Estimates only: a machine-learned model predicted what each named method would give, and no value below is a calculation or measurement. Some random noise has been added.

The ML-r2SCAN result for the work of separation of the Nb (110)/Ti-ended Ti5Si3 (0001) boundary decorated with F impurities at 2.8e14 cm⁻² (remark: not checked against measurements) is about 2.1 J/m².
In the ML-HSE06 description of the Si_W substitutional defect with P substituting for S as its nearest neighbour in single-layer WS2, the pair binding strength (energy by which the neutral pair lies below its separate neutral constituents) is 0.9 eV.
When the (Znᵢ + Oᵢ) complex in bixbyite In₂O₃ (No. 206) is treated with ML-HSE06, the E_bind (> 0 is attractive) for neutral pair from neutral constituents is 1.8 eV.
In the case of Ta (110) on N-ended Ta2N (-12-11) with 0.38 ML of C between them (remark: not checked against measurements), the separation energy per unit area (after relaxation, impurity kept on the side that minimizes the energy) from ML-r2SCAN is 3.9 J/m².
When the Bi_{Si}–Ca_{Si} complex in diamond cubic Si is treated with ML-HSE06, the binding energy (positive if bound) for neutral pair from neutral constituents is about 1.7 eV.
For substitutional Sb on the S site directly beside La at a site normally held by Mo in single-layer MoS2, ML-HSE06 gives the neutral complex binding energy as 0.7 eV.
Method: ML-HSE06; property: binding energy of the complex (neutral defects, energy cost of separating the pair); structure: a pair made of a Se-for-O substitution and a Pt-for-Ti substitution in anatase (titanium dioxide); value: 1.3 eV.
